Surrogate-model predictions for possibly hypothetical materials:

We ran ML-r²SCAN+rVV10 on tetragonal potassium μ-oxo-bis(pentachlororuthenate(IV)) in I4/mmm, No. 139 and found that its conduction-band effective mass is 19 m₀.
When monoclinic Hf3SnO8 in C2/m, No. 12 is calculated with ML-r²SCAN, the conduction-band effective mass is 0.6 m₀.
When monoclinic C9H14Cl2OTi in P21, No. 4 is calculated with ML-r²SCAN+rVV10, the conduction-band effective mass is 24 m₀.
When monoclinic Si3Sb2Pb12S21 in Cc, No. 9 is calculated with ML-r²SCAN+rVV10, the conduction-band effective mass is 0.8 m₀.
When triclinic Ac2H4Te in P1, No. 1 is calculated with ML-r²SCAN, the conduction-band effective mass is 0.9 m₀.
We ran ML-r²SCAN on monoclinic Cs3KSb2O5 in Cm, No. 8 and found that its conduction-band effective mass is 1.5 m₀.
When SrGd2Sc2O7 in P42/mnm is calculated with ML-r²SCAN, the conduction-band effective mass is 2.1 m₀.
We ran ML-r²SCAN+U on rhombohedral LuCu4Al7O16 in R-3m, No. 166 and found that its conduction-band effective mass is 7 m₀.
When orthorhombic Cr(NH3)F3 in Aem2, No. 39 is calculated with ML-r²SCAN+U+rVV10, the conduction-band effective mass is 1.5 m₀.
We ran ML-r²SCAN on monoclinic NaAgF3 in P21/c, No. 14 and found that its conduction-band effective mass is 4 m₀.
When hexagonal Sr5V3O12Br in P63/m, No. 176 is calculated with ML-r²SCAN, the conduction-band effective mass is 18 m₀.
We ran ML-r²SCAN on monoclinic B2NpO2(PO4)2 in C2/m, No. 12 and found that its conduction-band effective mass is 10 m₀.
We ran ML-r²SCAN+rVV10 on tetragonal CsKSb2Te4 in I4/mmm, No. 139 and found that its conduction-band effective mass is 0.15 m₀.
When orthorhombic Cs2TiP2 in Cmcm, No. 63 is calculated with ML-r²SCAN+rVV10, the conduction-band effective mass is 0.9 m₀.
When monoclinic C18H18O2Cd2 in P21/c, No. 14 is calculated with ML-r²SCAN+rVV10, the conduction-band effective mass is 3 m₀.
When Rb4AmHfF14 in Pnma is calculated with ML-r²SCAN, the conduction-band effective mass is 29 m₀.